Li2Mg3N6 in Pmma, No. 51 was studied in ML-DFT-r2SCAN, where its reflectance (dip in reflectance) equals 26.9 %.